Machine-learning estimates, not calculations

formula; functional; remark; work of separation [J/m²]
tetragonal Mo2B(001) grown on tetragonal AlInP2(100) [zincblende (110)]; estimated r2SCAN+rVV10; this method failed a lab check: work of separation; 3.06
Mo-terminated Mo3Si(001)/Rh(001) interface; estimated r2SCAN+rVV10; this method has passed no lab check, and failed one on pairs that react; 5.42
Ibam SiS2(110) on Pnma Sr2Sn(001); estimated r2SCAN+rVV10; -; 0.46
tetragonal FePd(101) grown on orthorhombic perovskite YScO3(110); estimated r2SCAN+rVV10; this method failed a lab check: work of separation; 1.24
hexagonal CuS(0001) grown on B1 NdSb(100); estimated r2SCAN+rVV10; -; 1.46
cubic FeRh(100) grown on CdI2-type PdTe2(0001); estimated r2SCAN+rVV10; -; 2.44
tetragonal MnIr(101) grown on orthorhombic Mo2C(010); estimated r2SCAN+rVV10; -; 4.26
cubic Ca(100) grown on WC-type ZrTe(10-10); estimated r2SCAN+rVV10; -; 1.46
cubic ZrB12(100) grown on MgCu2-type HfMo2(110); estimated r2SCAN+rVV10; -; 5.46
tetragonal WB(001) grown on monoclinic Ta2Se3(10-1); estimated r2SCAN+rVV10; -; 1.04
Ga-terminated Ti2GaC(0001)/Tl(0001) interface; estimated r2SCAN+rVV10; this method has passed no lab check, and failed one on pairs that react; 1.15
inverse perovskite Ti3InN(111) grown on cubic Laves phase MgCu2(111); estimated r2SCAN+rVV10; -; 3.56
Ni(001) on TiSi(001) (FeB structure); estimated r2SCAN+rVV10; this method has passed no lab check, and failed one on pairs that react; 4.15
Al(001) on ScPO4(100) (zircon structure); estimated r2SCAN+rVV10; this method failed a lab check: a work of adhesion's change between two substrates; 0.58
cubic BaMoO3(111) grown on rhombohedral YOF(0001); estimated r2SCAN+rVV10; this method failed a lab check: work of separation; 0.88
Pb(111) on C(0001) (graphite structure); estimated r2SCAN+rVV10; this method failed its lab check; 0.36
delafossite PtCoO2(01-12) grown on cubic LuNiSb(110); estimated r2SCAN+rVV10; this method failed a lab check: work of separation; 2.9
B2 TmTl(100) grown on cubic ZrN(100); estimated r2SCAN+rVV10; -; 2.15
tetragonal BaNb4O6(100) grown on cubic C(100); estimated r2SCAN+rVV10; this method failed a lab check: work of separation; 4.6
monoclinic MoO2(100) grown on CdI2-type PdTe2(0001); estimated r2SCAN+rVV10; -; 0.64
cubic K2Pt(110) grown on cubic BaF2(110); estimated r2SCAN+rVV10; -; 0.52
CsCl-type ErMg(100) grown on orthorhombic ZrTe5(010); estimated r2SCAN+rVV10; -; 2.29
body-centered cubic Mo(100) grown on inverse perovskite Ti3InN(100); estimated r2SCAN+rVV10; -; 4.55
P63/mmc Ti2GaN(0001) on Cmcm La3TaO7(110); estimated r2SCAN+rVV10; this method failed a lab check: work of separation; 1.71